README: all listed values are machine-learned estimates of what the stated method would give and should not be cited as calculations or measurements. Some random noise has been added.

The relaxed separation energy per unit area that ML-predicted r2SCAN assigns to In(101) on RuO2(110) (rutile structure) with 1.1e15 B atoms per square centimetre between them (remark: not checked against measurements) is 0.8 J/m².
In the ML-predicted HSE06 description of Si (Fd-3m) containing an interstitial Al atom attached to the dopant-decorated vacancy Te2V, the neutral-interstitial binding energy is 3.6 eV.
Note on interstitial vanadium where ZrSi2 meets Ge(110) (remark: an idealized interface): segregation energy (negative when the best interface site is more stable than a site inside the semiconductor) with ML-predicted r2SCAN is -2.8 eV.
The ML-predicted r2SCAN prediction for the interface segregation energy of Na at an interstitial site at the interface between La5Si3 and Ge(111) (remark: an idealized interface) is about -0.9 eV.
The ML-predicted r2SCAN+rVV10 result for the impurity-modified work of separation of Cu(111) on B-ended aluminium diboride-type HfB2(0001) with H at an areal density of 7.8 nm^-2 between them (remark: this method has passed no lab check, and failed one on pairs that react) is about 2.2 J/m².
In the ML-predicted r2SCAN description of the Nb(110)/MgO(001) (rock salt structure) boundary decorated with O at a coverage of 1/4 ML (remark: not checked against measurements), the interfacial work of separation is about 0.5 J/m2.
The segregation energy (best interface site versus semiconductor bulk, negative values favour pile-up) for CoSi2 on Si(110) with one Sn atom in place of a host Si atom at the interface (remark: an idealized interface), according to ML-predicted r2SCAN, is about 0.2 eV.
At the ML-predicted r2SCAN level, the relaxed film-substrate work of separation for an interface holding Cl at 9.4 atoms per nm² between La(111) and MnP-type PdSi(011) (remark: not checked against measurements) is 1.5 J/m2.
